Surrogate-model predictions

Q: What does ML-estimated HSE06 give for B on interstitial sites with charge +1 in HfSiO4 (zircon-type)?
A: The long-range migration barrier is 1.27 eV.

Task: estimate the surrogate HSE06 result for the interstitial Fe atom carrying total charge +1 in ZnSe [F-43m] (zinc-blende).
Answer: diffusion barrier 0.38 eV

Q: What does ML-estimated r2SCAN give for La_Y–V_Y pair in charge state -3 in rhombohedral YOF?
A: The diffusion barrier is 3.08 eV.

Task: estimate the ML-estimated HSE06 result for Hf migration by the interstitial mechanism in ZnS [F-43m] (zinc-blende, charge +2).
Answer: hopping barrier for long-range diffusion 1.35 eV

Task: estimate the ML-r2SCAN result for the -1 state of vacancy-assisted N on O sites (with V_O) in ZnO (wurtzite).
Answer: long-range migration barrier 2.77 eV

Q: What does ML-estimated HSE06 give for Cr in interstitial configuration [+2] in rock-salt MgO?
A: The activation energy for migration is 0.68 eV.

Q: What does ML-predicted r2SCAN give for interstitial platinum diffusion in BAs [F-43m] (zinc-blende, charge 0)?
A: The kinetic barrier to long-range diffusion is 1.18 eV.

Task: estimate the estimated HSE06 result for interstitial Au [+2] in anatase TiO2.
Answer: rate-limiting migration barrier 1.36 eV

Q: What does ML-r2SCAN give for Ru_Ge + V_Ge complex [-2] in Ge [Fd-3m] (diamond-cubic)?
A: The migration energy is 1.49 eV.

Q: What does ML-estimated r2SCAN give for Y-site Zn with an adjacent Y vacancy in the -3 charge state in bixbyite Y2O3?
A: The diffusion barrier is 2.23 eV.

Task: estimate the ML-HSE06 result for migration of interstitial W in Si [Fd-3m] (diamond-cubic, charge 0).
Answer: activation energy for migration 2.08 eV

Task: estimate the ML-predicted r2SCAN result for P on interstitial sites with charge +1 in Al2O3 (θ-phase).
Answer: migration energy 0.57 eV

Task: estimate the ML-estimated HSE06 result for vacancy-assisted O on C sites (with V_C) [-2] in SiC [F-43m] (3C).
Answer: energy barrier for diffusion (excluding formation) 4.33 eV

Task: estimate the estimated r2SCAN result for Fe(i) [+2] in ZrSiO4 [I41/amd] (zircon-type).
Answer: migration enthalpy 0.45 eV

Q: What does ML-predicted r2SCAN give for Ge_int in the +4 charge state in LaAlO3 (rhombohedral)?
A: The migration barrier is 2.16 eV.

Q: What does ML-estimated HSE06 give for migration of interstitial silver in GaN [P63mc] (wurtzite, charge +2)?
A: The kinetic barrier to long-range diffusion is 0.86 eV.

Task: estimate the surrogate r2SCAN result for mobile interstitial Te, q = +2 in Cu2O [Pn-3m] (cuprite).
Answer: migration barrier 0.85 eV

Q: What does ML-r2SCAN give for migration of interstitial B in GeO2 [P3121] (α-quartz, charge +1)?
A: The rate-limiting migration barrier is 1.57 eV.

Q: What does ML-r2SCAN give for Mo on interstitial sites carrying total charge +1 in zinc-blende InP?
A: The activation energy for migration is 1.08 eV.

Task: estimate the estimated HSE06 result for C in interstitial configuration carrying total charge +4 in wurtzite AlN.
Answer: activation energy for migration 2.04 eV

Task: estimate the ML-r2SCAN result for the Nb_La–V_La complex, q = -1 in hexagonal La2O3.
Answer: rate-limiting migration barrier 2.11 eV

Q: What does ML-predicted r2SCAN give for Ru_C + V_C complex in TiC [Fm-3m] (rock-salt)?
A: The migration enthalpy is 4.56 eV.

Q: What does ML-r2SCAN give for Cr_i in charge state +1 in rutile SnO2?
A: The migration enthalpy is 0.4 eV.

Task: estimate the surrogate r2SCAN result for O migration by the interstitial mechanism in MoS2 [P63/mmc] (bulk 2H, charge -2).
Answer: migration barrier 1.59 eV

Q: What does ML-predicted r2SCAN give for Fe migration by the interstitial mechanism in SiO2 [P3221] (α-quartz, charge 0)?
A: The activation energy for migration is 0.3 eV.

Task: estimate the surrogate r2SCAN result for the +1 state of mobile interstitial Cr in YF3 (orthorhombic).
Answer: diffusion barrier 1.31 eV

Q: What does ML-predicted r2SCAN give for interstitially diffusing Pd [+2] in zinc-blende GaAs?
A: The hopping barrier for long-range diffusion is 0.63 eV.

Task: estimate the surrogate r2SCAN result for O_int(+2) in Si3N4 (β-phase).
Answer: migration barrier 1.2 eV

Task: estimate the estimated r2SCAN result for diffusing Ge interstitials [0] in ZrO2 (tetragonal).
Answer: migration barrier 1.27 eV

Task: estimate the surrogate r2SCAN result for Li(Sc) diffusing via V(Sc) carrying total charge -5 in Sc2O3 [Ia-3] (bixbyite).
Answer: migration barrier 1.84 eV

Task: estimate the ML-predicted HSE06 result for O migration by the vacancy mechanism in AlAs [F-43m] (zinc-blende, on As's site, paired with a vacancy of As, charge +2).
Answer: rate-limiting migration barrier 2.62 eV

Task: estimate the ML-r2SCAN result for vacancy-assisted Sn on Si sites (with V_Si) in fluorite-type NiSi2.
Answer: long-range migration barrier 1.82 eV